Rough figures, taken from calculations and perturbed at random

crystal, space group, system, method, remark, result
alpha-Al2O3, R-3c, C on Al's site next to a vacancy of Al, approximate DFT-HSE06, C_Al–v_Al(-4) may not be converged; v_Al can rearrange into a lower defect, pairing energy (energy cost of separating the pair) for (C_Al-V_Al)[-4] from C_Al[-1] + V_Al[-3] -0.28 eV
GaN, -, Sc substituting for Ga next to Ge substituting for Ga, approximate DFT-HSE06, -, pairing energy (energy cost of separating the pair) for (Ge_Ga-Sc_Ga)[+1] from Ge_Ga[+1] + Sc_Ga[0] -0.11 eV
β-Ga2O3, C2/m, Li on Ga's site next to interstitial H, approximate DFT-HSE06, -, pairing energy (energy cost of separating the pair) for (Li_Ga-Hᵢ)[-1] from Li_Ga[-2] + Hᵢ[+1] 1.37 eV
rutile GeO₂, "P4₂/mnm, tetragonal", Sb substituting for Ge next to As substituting for Ge, approximate DFT-HSE06, -, pairing energy (energy cost of separating the pair) for (As_Ge-Sb_Ge)[+2] from As_Ge[+1] + Sb_Ge[+1] -0.15 eV
m-HfO₂, -, F interstitial defect next to Sn substituting for Hf, approximate DFT-HSE06, Sn_Hf–F_i can rearrange into a lower defect; the host may rearrange around F_i(0); F_i can rearrange into a lower defect, pairing energy (energy cost of separating the pair) for (Sn_Hf-Fᵢ)[0] from Sn_Hf[0] + Fᵢ[0] 0.02 eV
2H-MoS₂, "P6₃/mmc, hexagonal", Ti substituting for Mo next to F substituting for S, approximate DFT-HSE06, -, pairing energy (energy cost of separating the pair) for (F_S-Ti_Mo)[0] from F_S[+1] + Ti_Mo[-1] 1.14 eV
cubic In₂O₃, -, Mo substituting for In next to C substituting for O, approximate DFT-HSE06, the host may rearrange around C_O–Mo_In(+8); C_O–Mo_In(+8) may not be converged; C_O(+5) may not be converged; a level of C_O–Mo_In may be missing, pairing energy (energy cost of separating the pair) for (C_O-Mo_In)[+8] from C_O[+5] + Mo_In[+3] -4.3 eV
ZrHfO₄, "Pc, monoclinic", "Ta substituting for Hf next to Al substituting for Zr, an ordered alloy", approximate DFT-HSE06, some electrons of Al_Zr–Ta_Hf(-3) may be the host's own, pairing energy (energy cost of separating the pair) for (Al_Zr-Ta_Hf)[-3] from Al_Zr[-1] + Ta_Hf[-2] 0.22 eV